According to ML-r²SCAN, CaB2TeO6 (P-1) has an electronic permittivity by r2SCAN of 3.63.